Sb(011̄2)/single-layer BiOCl junction / ML-r2SCAN+rVV10 with HSE06 band edges (remark: this method failed a lab check) / Ec − EF at the interface -0.17 eV